Estimated by a model fitted to DFT

formula  method  remark  work of separation [J/m²]
Lu<sub>2</sub>WO<sub>6</sub> (001) [P2/c] covered by NbIr<sub>3</sub> (100) [Pm-3m]  estimated r2SCAN+rVV10  this method failed a lab check: work of separation  3
Au (001) in contact with fluorite-structured CoSi<sub>2</sub> (111)  estimated r2SCAN+rVV10  this method has passed no lab check, and failed one on pairs that react  2.7
Ga<sub>2</sub>O<sub>3</sub> (0001) [R-3c] covered by C (0001) [P6<sub>3</sub>/mmc]  estimated r2SCAN+rVV10  this method failed a lab check: work of separation  0.4
Sc<sub>2</sub>C (10-10) [P-3m1] covered by NbN (100) [Fm-3m]  estimated r2SCAN+rVV10  -  2.8
Co<sub>2</sub>MnSi (111) [Fm-3m] covered by Ta<sub>2</sub>Se (001) [P4/nmm]  estimated r2SCAN+rVV10  -  1.7
FeRh (100) [Pm-3m] covered by ZrSiS (001) [P4/nmm]  estimated r2SCAN+rVV10  -  2.1
Hf (10-11) [P6<sub>3</sub>/mmc] covered by Dy (0001) [P6<sub>3</sub>/mmc]  estimated r2SCAN+rVV10  -  2.9
P6/mmm ZrB2(10-11) on C2/m CuNbO3(021)  estimated r2SCAN+rVV10  this method failed a lab check: work of separation  2.3